Every entry in this file is a machine-learned estimate of what the listed functional would return, not a calculated or measured result. Some random noise has been added.

The surrogate r2SCAN+rVV10 functional places the relaxed interfacial work of separation for an overlayer of Cr(110) on HfO2(101) (tetragonal zirconia structure) with 8.0 atoms of B per square nanometre at the buried interface (remark: this method failed a lab check: a work of adhesion's change between two substrates) at 1.21 J/m².
The work of separation obtained with surrogate r2SCAN for Pb(111) bonded to β-YF3-type YF3(111) with 6.7e14 atoms/cm² of H in between (remark: not checked against measurements) is 0.1 J/m².
Surrogate r2SCAN predicts the work of adhesion (energy per area to part the interface into relaxed surfaces, leaving the impurity where the energy is lower) for an interface holding 3.0 Mg atoms per square nanometre between NiAl(110) and CrB-type VB(101) (remark: not checked against measurements) to be about 2.3 J/m2.
Evaluating the relaxed separation work for an interface holding Mg at a dose of 5.2e14 cm^-2 between Al(111) and B-ended aluminium diboride-type TaB2(0001) (remark: not checked against measurements) with surrogate r2SCAN gives 1.4 J/m².
Turning to Pt(111) on Ga-ended Ti2GaC(0001) (211 MAX structure) with 3.5 S atoms per square nanometre trapped beneath the film (remark: this method has passed no lab check, and failed one on pairs that react), the surrogate r2SCAN+rVV10 relaxed separation energy per unit area amounts to about 2.0 J/m2.
Property: relaxed work of separation; system: Bi(0001) bonded to YOF(0001) (rhombohedral oxyfluoride structure) with 3.6 Cl atoms per square nanometre in between (remark: this method failed a lab check: a work of adhesion's change between two substrates); surrogate r2SCAN+rVV10 value: 0.40 J/m².
The surrogate r2SCAN functional places the relaxed separation work (lower of the values for leaving the impurity on the film or on the substrate) for a film of Ag(111) on IrO2(110) (rutile structure) with O at a coverage of 0.89 ML at the interface (remark: not checked against measurements) at 2.0 J/m².
Note on a layer of Fe(110) on a substrate of Ni2Si(210) (Co2Si structure) with B at 0.27 monolayer coverage sandwiched between them (remark: not checked against measurements): interfacial work of separation with surrogate r2SCAN is 4.1 J/m².
The surrogate r2SCAN data give the work of separation for Pb(001) deposited over 4.0 S atoms per square nanometre on Ta-ended TaB2(0001) (aluminium diboride structure) (remark: not checked against measurements) as about 0.9 J/m2.
For a film of W(110) on B-ended W2B(001) (CuAl2 structure) with F at a dose of 6.5e14 cm^-2 at the interface (remark: this method has passed no lab check, and failed one on pairs that react), the relaxed work of separation expected from surrogate r2SCAN+rVV10 is about 1.0 J/m².
If surrogate r2SCAN+rVV10 is used for TiN(001)/Mo-ended CuAl2-type Mo2B(001) with 8.2 Mn atoms per square nanometre between film and substrate (remark: this method has passed no lab check, and failed one on pairs that react), the resulting relaxed work of adhesion is 3.7 J/m².
Property: relaxed separation work; system: the Ag(001)-on-W-ended tungsten carbide-type WC(0001) interface carrying Cl at a coverage of 1 ML (remark: not checked against measurements); surrogate r2SCAN value: about 0.8 J/m².
The table lists the surrogate r2SCAN+rVV10 relaxed separation energy per unit area for Os(0001) on monoclinic tungsten trioxide-type WO3(001) with N at 13.9 atoms per nm² trapped beneath the film (remark: this method failed a lab check: a work of adhesion's change between two substrates) as 0.4 J/m².
Note on Au(111) in contact with rock salt-type HfN(110) across an interface containing 9.0e14 Ti atoms per square centimetre (remark: this method has passed no lab check, and failed one on pairs that react): relaxed work of adhesion with surrogate r2SCAN+rVV10 is 4.4 J/m2.
Here the work of separation (relaxed, with the impurity staying on whichever surface gives the lower energy) for the TiN(001)-on-N-ended TaN(10-12) (tungsten carbide structure) interface carrying O impurities at 2.3e14 cm⁻² (remark: not checked against measurements) is given by surrogate r2SCAN as about 1.0 J/m².
If surrogate r2SCAN+rVV10 is used for the Cd(0001)/NiGe(111) (MnP structure) boundary decorated with 6.1 Mn atoms per square nanometre (remark: this method has passed no lab check, and failed one on pairs that react), the resulting film-substrate work of separation (including relaxation, with the impurity remaining on the surface where it is more stable) is about 1.75 J/m2.
Within the surrogate r2SCAN approximation, the separation energy per unit area (after relaxation, impurity kept on the side that minimizes the energy) for the Ru(0001)/X2 oxyorthosilicate-type Y2SiO5(-111) stack with 4.0 Cr atoms per square nanometre between the layers (remark: not checked against measurements) takes the value 1.3 J/m2.
